Surrogate-model predictions

Formula	Space group	System	Functional	Remark	Result
alpha-Al2O3	R-3c	P on O's site next to interstitial Cu	estimated HSE06	shallow levels aren't counted	E(0/-2) - E_VBM 7.54 eV
beta-Ga₂O₃	-	Si–Li defect pair (Si_Ga–Liᵢ)	ML-predicted HSE06	-	binding energy (neutral defects, isolated defects minus complex) -0.36 eV
GaN	-	B–B defect pair (BGa–BGa)	ML-predicted HSE06	-	binding energy ((B_Ga–B_Ga)⁰ formed from B_Ga⁰ + B_Ga⁰, isolated defects minus complex) -0.05 eV
baddeleyite-type HfO₂	-	Ba–N defect pair (Ba_Hf–Nᵢ)	ML-predicted HSE06	-	binding energy (Fermi level at the host's own trapped hole's level, isolated defects minus complex) 0.54 eV
4H-SiC	-	O–S defect pair (OSi–SC)	ML-HSE06	shallow levels aren't counted	E(0/-1) - E_VBM 2.76 eV
Si	-	H–Li defect pair (Hᵢ–Liᵢ)	ML-HSE06	shallow levels aren't counted	E(+2/0) - E_VBM 0.09 eV
rhombohedral LiTaO₃	-	diffusion of O-site Br via O vacancies, +3 charge state	ML-predicted HSE06	-	migration barrier 2.27 eV
CdTe	-	interstitial Re (Reᵢ) diffusion, neutral	ML-estimated r2SCAN	-	migration barrier 0.84 eV
HfZrO4	Pc	Cu migration by the interstitial mechanism, ordered ferroelectric, charge 0	ML-HSE06	-	migration barrier 1.22 eV
alpha-quartz SiO₂	P3₂21, No. 154	Be–F defect pair (Be_Si–Fᵢ)	ML-HSE06	shallow levels aren't counted	E(0/-1) - E_VBM 1.62 eV
ZnO	-	interstitial S (Sᵢ) diffusion, -2 charge state	surrogate HSE06	-	migration barrier 1.05 eV
TiO2	I41/amd	Fe migration by the interstitial mechanism, anatase, charge +4	ML-estimated r2SCAN	-	migration barrier 0.97 eV